crystal; symmetry; system; functional; ionization energy [eV]
Mg2O8Pt3; No. 12; (10-1) slab, from the bulk band edges; ML-DFT (r2SCAN); 6.3
CaI3Tl; No. 63; (110) slab, from the bulk band edges; ML-r2SCAN+rVV10; 6.4
BaInNiO4; No. 9; (010) slab, from the bulk band edges; ML-hybrid DFT (HSE06); 5.6
AgCuF11Hf2; No. 12; (100) slab, from the bulk band edges; ML-DFT (r2SCAN); 7.1
wurtz-kesterite Ag2S4SiZn; -; (012) slab, from the bulk band edges; ML-DFT (r2SCAN); 6.2
C8H14N2S9Pb; No. 15; (100) slab, from the bulk band edges; ML-hybrid DFT (HSE06); 5.8
ordered In0.5Ga1.5S5; No. 87; (110) slab, from the bulk band edges; ML-hybrid DFT (HSE06); 6.2
CdCl8GeNa4; No. 46; (201) slab, from the bulk band edges; ML-DFT (r2SCAN); 6.1
As2K2V; No. 72; (011) slab, from the bulk band edges; ML-hybrid DFT (HSE06); 2.7
IrKLi3Se4; No. 2; (001) slab, from the bulk band edges; ML-hybrid DFT (HSE06); 4.1
BBiO4Sr; No. 62; (100) slab, from the bulk band edges; ML-DFT (r2SCAN); 6.7
Ag3S6ScY2; No. 12; (11-1) slab, from the bulk band edges; ML-hybrid DFT (HSE06); 6.0